Estimated by a model fitted to DFT

Formula & Space group & Case & Method & Remark & Result \\
\hline
Al2O3 & - & interstitial Te with charge 0, θ-phase & ML-estimated r2SCAN & - & migration barrier 0.35 eV \\
4H-SiC & - & Co on Si's site next to interstitial F & estimated HSE06 & shallow levels aren't counted & E_C − ε(+1/0) 2.52 eV \\
BN & F-43m & Ge_B-V_B pair & ML-predicted HSE06 & - & complex binding energy with E_F at the valence band's top 0.47 eV \\
monoclinic HfO2 & P21/c & single In atom replacing Hf next to the La-on-Hf substitution & estimated HSE06 & - & reaction energy gain for In_Hf(0) + La_Hf(0) → In_Hf–La_Hf(0) 1.25 eV \\
MgO & Fm-3m & single O vacancy and a vacancy left by a missing O atom side by side & estimated HSE06 & - & fixed-charge binding energy (q = +3) -0.71 eV \\
Hf0.5Zr0.5O2 in hafnia's polar orthorhombic form, with Hf and Zr in alternate (001) planes & - & Lu at a site normally held by Hf with Al occupying one Hf site as its nearest neighbour & ML-HSE06 & - & binding energy of the neutral pair 1.25 eV \\
rhombohedral LaAlO3 & - & As_La-P_Al complex & ML-predicted HSE06 & - & binding energy (positive if they attract) (between neutral defects) 2.16 eV \\
diamond & - & Zn_C-Li_i pair & surrogate HSE06 & shallow levels aren't counted & (0/-1) level measured from the valence band maximum 1.76 eV \\
ZnTe & - & W interstitial in the +2 charge state, zinc-blende & surrogate r2SCAN & - & hopping barrier for long-range diffusion 1.08 eV \\
Ni & Fm-3m & substitutional Fe on the Ni sublattice diffusing with a Ni vacancy, fcc & ML-r2SCAN & - & migration enthalpy 1.22 eV \\
InGaZnO4 & P2/m & substitutional Ba on the Ga site as a nearest neighbour of substitutional Ba on the Zn site, an ordered alloy & ML-estimated HSE06 & - & binding energy (positive if they attract) (Ba_Ga(-1) + Ba_Zn(0) → Ba_Ga–Ba_Zn(-1)) 0.29 eV \\
zinc-blende GaSb & - & Ga on Sb's site next to Se on Sb's site & estimated HSE06 & - & energy released by the reaction Ga_Sb(-2) + Se_Sb(+1) → Ga_Sb–Se_Sb(-1) 0.48 eV \\
wurtzite AlN & - & interstitial Fe next to interstitial Ni & ML-predicted HSE06 & shallow levels aren't counted & +4/+3 level, VBM-referenced 0.42 eV \\
silicon & - & 1NN complex of interstitial Cu with one Cr atom in an interstitial position & surrogate HSE06 & - & binding energy (positive if they attract) (Cr_i(+1) + Cu_i(0) → Cr_i–Cu_i(+1)) 0.58 eV \\
C-type Sc2O3 & - & Hf on Sc's site next to interstitial Na & surrogate HSE06 & - & binding energy (positive if they attract) (Hf_Sc(-1) + Na_i(+1) → Hf_Sc–Na_i(0)) 0.59 eV \\
monoclinic ZrO2 & - & Cl on the O site next to substitutional Mo on the Zr sublattice & ML-predicted HSE06 & shallow levels aren't counted & transition level above valence band (+2/+1) 2.93 eV \\
ZrN & - & Bi on Zr moving with a neighbouring V_Zr, rock-salt & ML-estimated r2SCAN & - & migration barrier 3.87 eV \\
β-Ga2O3 & - & single Cu interstitial immediately neighbouring Al occupying one Ga site & ML-HSE06 & - & binding energy (positive if they attract) (Al_Ga(0) + Cu_i(-1) → Al_Ga–Cu_i(-1)) 0.12 eV \\
wurtzite BeO & - & nearest-neighbour pair of the Li interstitial and Re substituting for Be & ML-estimated HSE06 & - & charge-conserving binding energy for Re_Be(-1) + Li_i(+1) → Re_Be–Li_i(0) 1.62 eV \\
alpha-quartz SiO2 & P3221 & As_O-H_i pair & ML-HSE06 & - & binding energy of the pair in charge state +2 -0.28 eV \\
Si2N2O & Cmc21 & nearest-neighbor pair of an extra, interstitial nickel atom and an extra, interstitial hydrogen atom & ML-predicted HSE06 & - & Fermi-level-dependent binding energy at the conduction band's bottom -0.43 eV \\
diamond-cubic Ge & Fd-3m & nearest-neighbor pair of an extra, interstitial C atom and Al replacing a Ge atom & surrogate HSE06 & - & binding energy with the Fermi level at the valence band's top 0.98 eV \\
2H-WS2 & P63/mmc & C_S-Cu_W complex & ML-predicted HSE06 & shallow levels aren't counted & -2/-3 thermodynamic level (from VBM) 1.43 eV \\
In2O3 & Ia-3 & Ni(i)(0), bixbyite & estimated r2SCAN & - & migration enthalpy 0.83 eV \\
wurtzite GaN & P63mc & Ca_Ga substitution next to Si in place of one N atom & estimated HSE06 & - & energy gain upon Ca_Ga(-1) + Si_N(+1) → Ca_Ga–Si_N(0) 0.56 eV \\
cubic Y2O3 & Ia-3 & nearest-neighbor pair of interstitial manganese and substitutional nitrogen on the oxygen sublattice & ML-HSE06 & shallow levels aren't counted & transition level above valence band (+3/+2) 1.39 eV \\
La2O3 & P-3m1 & Ta migration by the vacancy mechanism, hexagonal, on La's site, paired with a vacancy of La, charge -1 & ML-predicted HSE06 & - & migration barrier 1.99 eV \\
β-Si3N4 & - & first-neighbour pair formed by the C interstitial and an interstitial Be atom & ML-estimated HSE06 & shallow levels aren't counted & thermodynamic +2/+1 level above the valence band 1.38 eV \\
zircon, ZrSiO4 & - & one Mg atom in place of a host Si atom paired with Ca substituting for Si at nearest-neighbour distance & ML-predicted HSE06 & - & pair binding energy at total charge -3 -0.16 eV \\
bulk 2H-MoS2 & - & Be occupying one Mo site next to Ta on the Mo sublattice & surrogate HSE06 & shallow levels aren't counted & -2/-3 charge-state transition energy above the VBM 1.14 eV \\
rutile SnO2 & P42/mnm & Ag_Sn-Li_i pair & ML-estimated HSE06 & - & binding energy (positive if they attract) (Fermi level at the valence band's top) -0.02 eV \\
Ta & Im-3m & vacancy-mediated In_Ta (V_Ta partner), bcc & surrogate r2SCAN & - & long-range migration barrier 0.98 eV \\